# Output of a DFT surrogate for possibly hypothetical materials

At the ML-r²SCAN+rVV10 level, the 1L-InSe/Fe(100) interface shows a unrelaxed work of separation of 3.26 J/m².
According to ML-r²SCAN+rVV10, the 1L-ZrS2/Hf(10-10) interface has a unrelaxed work of separation of 3.34 J/m².